Machine-learning estimates for possibly hypothetical materials (not calculations).

a (100)-oriented Mg2Ti3Se8 surface (P2_13) was studied in ML-r2SCAN+rVV10, where its ionization potential equals 6.07 eV.
Within ML-r2SCAN meta-GGA, a neutral O vacancy in Lu2Si2O7 (Fd-3m) (O-rich) is found to have a formation energy of 6.70 eV.
Within ML-r2SCAN+U, the (110) surface of RbLi7Co2O6 (C2/m) (from the bulk band edges) is found to have an ionization potential of 2.90 eV.
Within ML-HSE06 hybrid DFT, SmHO (F-43m) is found to have an electronic permittivity of 4.33.
glassy B0.53La0.29Hf0.18O1.59 was studied in ML-r2SCAN meta-GGA (remark: a learned potential made the glass), where its static dielectric constant equals 12.8.
Within ML-r2SCAN on a learned potential's paths, Cu migration by the interstitial mechanism in CuFe3O6 (Ia-3) (charge: 1, path: the easiest) is found to have a migration barrier of 0.55 eV.
Within ML-r2SCAN+rVV10, Ni15H12N2O4S (P-1) is found to have a hole mass of 3.6 m_e.
amorphous Au73Si16Ta11 oxide was studied in ML-r2SCAN+rVV10 (remark: a learned potential made the glass), where its density equals 7.61 g/cm³.